Rough figures, taken from calculations and perturbed at random

Q: What does approximate r2SCAN give for diffusing Mo interstitials in charge state +2 in LaAlO3 (rhombohedral, unpaired electrons: 4) (remark: If the spin changes on the way, to 2 unpaired electrons, the barrier in r2SCAN could be as low as 0.89 eV; If the spin changes on the way, to 2 unpaired electrons, the barrier in HSE06 could be as low as 0.89 eV; If the spin changes on the way, to 0 unpaired electrons, the barrier in r2SCAN in the smaller cell could be as low as 1.03 eV; In r2SCAN, in the smaller cell, this record's own spin lies at only 1.24 eV at the highest saddle of the path with 0 unpaired electrons)?
A: The migration energy (in all three dimensions) is 2.15 eV.

Q: What does approximate HSE06 give for Y substituting for Al in α-Al2O3?
A: The +1/0 charge-state transition energy above the VBM is 0.32 eV.

Q: What does approximate r2SCAN give for Ti interstitial in charge state +1 in GaP (zinc-blende, unpaired electrons: 3)?
A: The migration barrier (in all three dimensions) is 1.95 eV.

Task: estimate the approximate HSE06 result for C hopping via vacancies in Y2O3 (space group Ia-3) (bixbyite, on O's site, paired with a vacancy of O, charge -2) (remark: At the highest saddle the closed shell isn't the lowest electronic state).
Answer: long-range migration barrier (in all three dimensions) 2.71 eV

Task: estimate the approximate HSE06 result for F on S's site next to W on Mo's site in bulk 2H-MoS2.
Answer: binding energy (positive if they attract) (F_S(+1) + W_Mo(0) → F_S–W_Mo(+1)) -0.08 eV

Task: estimate the approximate HSE06 result for the Li_Al-S_N complex in wurtzite AlN.
Answer: binding energy evaluated at mid-gap 1.97 eV

Task: estimate the approximate HSE06 result for a Ge_Si substitution beside a Bi_Si substitution in silicon.
Answer: neutral-state association energy -0.03 eV

Task: estimate the approximate HSE06 result for one P atom in place of a host Ge atom next to one N atom in place of a host O atom in quartz-type GeO2.
Answer: transition level above valence band (+1/0) 2.11 eV

Q: What does approximate HSE06 give for one C atom in place of a host Si atom with one H atom in an interstitial position as its nearest neighbour in beta-Si3N4?
A: The binding energy of the pair in charge state +1 is 0.75 eV.

Task: estimate the approximate HSE06 result for the As_Si substitutional defect immediately neighbouring the F interstitial in zinc-blende SiGe (an ordered alloy) (remark: As_Si–F_i(+2) can rearrange into a lower defect).
Answer: +2/0 ionization level above the VBM -0.49 eV

Q: What does approximate HSE06 give for one W atom in place of a host Hf atom in the first coordination shell of a single O vacancy in monoclinic HfO2?
A: The +4/+3 level relative to the VBM is 2.76 eV.

Q: What does approximate r2SCAN give for Mn_int(+2) in CdTe (zinc-blende, unpaired electrons: 5) (remark: The lowest form's or the saddle's largest moves, in the smaller cell and then in HSE06, add up to over 0.8 Å, so HSE06's value is less sure)?
A: The kinetic barrier to long-range diffusion (in all three dimensions) is 0.43 eV.

Task: estimate the approximate HSE06 result for substitutional C on the N site and B substituting for N side by side in bulk hexagonal BN.
Answer: binding energy (positive if they attract) (B_N(0) + C_N(0) → B_N–C_N(0)) 0.81 eV

Q: What does approximate HSE06 give for a complex of As substituting for C and a C atom at an interstitial site in cubic diamond (C)?
A: The binding energy of the complex formed via As_C(+1) + C_i(-1) → As_C–C_i(0) is 4.62 eV.

Task: estimate the approximate r2SCAN result for Au atom at an interstitial site in the -1 charge state in MgO (space group Fm-3m) (rock-salt).
Answer: migration barrier (in all three dimensions) 1.7 eV

Q: What does approximate r2SCAN give for Cu(i)(+1) in LiTaO3 (space group R3c) (rhombohedral)?
A: The activation energy for migration (within the (0 0 1) plane) is 0.7 eV.

Q: What does approximate HSE06 give for F on O's site next to a vacancy of O in quartz (SiO2) (space group P3221)?
A: The fixed-charge binding energy for F_O(+1) + v_O(0) → F_O–v_O(+1) is -0.03 eV.

Task: estimate the approximate HSE06 result for the C_Ga-Zn_Ga complex in wurtzite GaN.
Answer: charge-conserving binding energy for C_Ga(+1) + Zn_Ga(-1) → C_Ga–Zn_Ga(0) 0.79 eV

Q: What does approximate HSE06 give for F at a site normally held by O next to an empty O lattice site in HfZrO4 (space group Pc) (an ordered alloy)?
A: The +1/0 thermodynamic level below the CBM is 0.73 eV.

Task: estimate the approximate r2SCAN result for Ir-site Ge with an adjacent Ir vacancy in Ir (space group Fm-3m) (fcc).
Answer: migration barrier (in all three dimensions) 1.65 eV

Task: estimate the approximate r2SCAN result for the +1 state of Hf_i in ZnTe (zinc-blende, unpaired electrons: 3) (remark: The search reached its limit of time before it had tried every likely hop, so a lower path is likelier than usual; If the spin changes on the way, to 1 unpaired electrons, the barrier in r2SCAN could be as low as 0.99 eV).
Answer: migration enthalpy (in all three dimensions) 1.73 eV

Task: estimate the approximate HSE06 result for a complex of a vacancy left by a missing C atom and one O atom in place of a host C atom at nearest-neighbour separation in 4H-SiC.
Answer: binding energy (positive if they attract) (O_C(0) + v_C(0) → O_C–v_C(0)) 3.16 eV

Q: What does approximate r2SCAN give for interstitial Cu atoms [+1] in wurtzite BeO?
A: The rate-limiting migration barrier (within the (0 0 1) plane) is 0.15 eV.

Task: estimate the approximate HSE06 result for the N_O-Zn_In complex in bixbyite In2O3.
Answer: complex binding energy, N_O(0) + Zn_In(-1) → N_O–Zn_In(-1) 0.81 eV